Within ML-r2SCAN, MgAuSc2 (space group Pmma, #51) is found to have a C12 of 57 GPa.
Ir3TiSc4 (space group I4/mmm, #139) was studied in ML-r2SCAN (remark: probably metallic, and in good metals electrons carry most of the heat), where its theoretical minimum κL equals 0.787 W/(m·K).
Sr2LaCu2InO7 (space group P4/mmm) was studied in ML-r2SCAN, where its valence-band separation Ev1 − Ev2 within the VBM spin channel equals 0.000 eV.
GaRhTb (space group Pnma, #62) was studied in ML-r2SCAN, where its spectral reflectance R(λ) at 650 nm equals 53.2 %.
Within ML-r2SCAN, Pd2WSi (space group P-3m1) is found to have a VLT (10 nm film) of 22.0 %.
Within ML-r2SCAN, Mg3AuCo2 (space group Cmmm, #65) is found to have a Curie–Weiss temperature of 427 K.
Within ML-r2SCAN, La2Mn3Cu9P7 (space group Cmmm) is found to have a solar-weighted absorptance of an optically thick sample of 50.6 %.
Within ML-HSE06, CuNp2HfKO9 (space group P3, #143) is found to have a predicted minimum direct band gap of 2.54 eV.
Within ML-r2SCAN shifted to the HSE06 gap, Sm2As4O9 (space group P-1, #2) is found to have a direct-transition absorption onset at α = 10 × 10⁴ cm⁻¹ of 5.13 eV.
Within ML-r2SCAN, La2TiMg2 (space group R3) is found to have an energy of cohesion of 3.15 eV per atom.
NaScZr2S6 (space group P-31m) was studied in ML-r2SCAN, where its crystal density equals 3.08 g/cc.
In3ScN4 (space group P6_3mc, #186) was studied in ML-r2SCAN, where its largest thickness-shear coupling k² equals 5.9 %.